Machine-learning estimates, not calculations

Within ML-HSE, Mg at the Si position complexed with Sc at the Si position in beta-silicon nitride (P6₃/m, No. 176) (remark: shallow levels aren't counted) is found to have an ε(2-/-) − Ev of 1.36 eV.

A Si monovacancy complexed with an interstitial Cu atom in 4H-silicon carbide (P6₃mc, No. 186) was studied in surrogate HSE, where its association energy for neutral defects (> 0 is attractive) equals 4.42 eV.